Crystal  Symmetry  Functional  m_e* [m0]
orthorhombic Ir2TeS3  Pnma  ML-DFT (r2SCAN)  0.87
tetragonal Cd2LiKO3  P42/mnm  ML-DFT (r2SCAN)  0.31